Estimated by a model fitted to DFT

{"formula": "hexagonal Sc5Si3(0001)/cubic ZnSe(111)A stack", "xc": "estimated r²SCAN+rVV10", "remark": "this method failed a lab check: work of separation", "work of separation (WoS) [J/m^2]": 2.2}